Formula, Space group, Case, Theory, Remark, Result
(11-22)-oriented Ti5As3 surface, P6_3/mcm, -, ML-r2SCAN meta-GGA, -, WF 3.8 eV
RbLi2H3O3, P2_1/m, -, ML-r2SCAN and r2SCAN+rVV10, -, εs 7
a-Si26Zr8.7O57.5N7.8, -, -, ML-r2SCAN+rVV10, a learned potential made the glass, modulus of elasticity in tension 86 GPa
Ca4ScInMo2N2O10, P-1, (01-1) surface, ML-r2SCAN meta-GGA, -, ionization potential (IP) 5.2 eV
Hg0.25Zn0.4375Mg0.3125S0.0625Se0.5625Te0.375/In0.6875Ga0.3125As on InP(001), -, -, ML-HSE06 with spin–orbit coupling, this method failed a lab check, Ec(second layer) - Ec(first layer) -0.5 eV
CaZrO3, R-3, interstitial Sc, "an ML model of the study of a defect (r2SCAN, against HSE06's band edges, with one trapped carrier's self-interaction removed)", further charges may be stable, ΔHf of the defect at EF = E_VBM + Eg/2 in its most favorable growth limit -1.2 eV
bilayer of TcO3Cl, -, -, ML-r2SCAN+rVV10, this method failed a lab check, separation work 0.23 J/m²
"Mo-B-Hf-Si amorphous alloy (23 at.% B, 9 at.% Hf and 6 at.% Si, balance Mo)", -, -, ML-r2SCAN meta-GGA, a learned potential made the glass; the modulus is about 15% above a fully relaxed glass's, modulus of elasticity in tension 208 GPa
Ni2B(101)/BaSnO3(100) interface, -, -, ML-r2SCAN+rVV10, this method failed a lab check, interface separation energy 2.3 J/m²
Sc4H12N2O10S2V2, P2_1/c, -, ML-HSE06 hybrid DFT, -, predicted bandgap 3.1 eV
Cr5Mo2O2, P4/mmm, -, ML-r2SCAN meta-GGA, -, G-modulus 97 GPa
HfVO4, Pca2_1, -, ML-r2SCAN meta-GGA, -, G-modulus 97 GPa
InSbTe2, P4/mmm, -, ML-r2SCAN+rVV10, -, G-modulus 20 GPa
PbTiO3–AgTaO3 heterointerface on SrZr0.75Sn0.25O3(001), -, -, an ML model of a dielectric-dependent hybrid with spin–orbit coupling, this method failed a lab check, Ev(first layer) - Ev(second layer) 0.5 eV
Fe2NiAu8, P6/mmm, -, ML-r2SCAN meta-GGA, -, ΔHf 0.1 eV atom⁻¹
Au(111)/Ba3As2O8(01-12) contact, -, -, ML-r2SCAN+rVV10 with HSE06 band edges, this method failed a lab check, electron injection barrier 3.1 eV
P63/mmc WSe2(0001) on Pnma Sr2Sn(001), -, -, ML-r2SCAN+rVV10, this method failed a lab check, interface separation energy 0.6 J/m²
Ag2CdSiTe4, I-42m, "thallium on the cadmium site, at the defect's most favorable μ limit", ML-r2SCAN+rVV10 with HSE06 band edges, further charges may be stable, formation energy with the Fermi level at midgap 0.7 eV
film of Ni(111) on BN(0001) (layered boron nitride structure), -, -, ML-r2SCAN+rVV10 with HSE06 band edges, -, electron injection barrier 3.1 eV
a-Zr-Ta-Al-O (cation ratio Zr:Ta:Al = 80:11:9), -, -, ML-r2SCAN meta-GGA, a learned potential made the glass, static dielectric constant ε0 22
In0.9375Ga0.0625As0.9375Sb0.0625–In0.125Al0.6875Ga0.1875As0.625Sb0.375 heterointerface on InAs0.8125Sb0.1875(001), -, -, ML-HSE06 with spin–orbit coupling, this method failed a lab check, Ec(second layer) - Ec(first layer) 1.0 eV
WNi14Ge, P4/mmm, -, ML-r2SCAN meta-GGA, -, bulk modulus 226 GPa
MgCo4(TeO3)4Cl2, C2/c, -, ML-HSE06 hybrid DFT, -, predicted bandgap 4.1 eV
(10-11)-oriented W5B2C4 surface, P6_3/mmc, -, ML-r2SCAN meta-GGA, -, WF 4.9 eV
KYMg4Se6, P-3m1, -, ML-HSE06 hybrid DFT, -, predicted bandgap 3.0 eV
Hf3Al/amorphous ZrO2, -, -, ML-r2SCAN meta-GGA, a learned potential made the glass, work of separation with slabs frozen at the interface geometry 4.0 J/m²
Cu2HgIn2S5, Cm, magnesium on the indium site, ML-r2SCAN with HSE06 band edges, further charges may be stable, (0/-) CTL above the VBM 0.0 eV
"a-Se-S-Sb-Ge (28 at.% S, 17 at.% Sb and 12 at.% Ge, balance Se)", -, -, an ML model of a learned potential, -, mass per unit volume 4.0 g/cm³
NbIr3(110)/Y2SiO5(10-1) contact, -, -, ML-r2SCAN+rVV10 with HSE06 band edges, this method failed a lab check, electron injection barrier 2.4 eV
Ru4Si3(001)/BaSe3(101) interface, -, -, ML-r2SCAN+rVV10, this method failed a lab check, interface separation energy 1.9 J/m²
CaInBi, Pnma, -, ML-HSE06 hybrid DFT, -, predicted bandgap 0.0 eV
NiB(010)/Si(100) contact, -, -, ML-r2SCAN+rVV10 with HSE06 band edges, this method failed a lab check, electron injection barrier 0.6 eV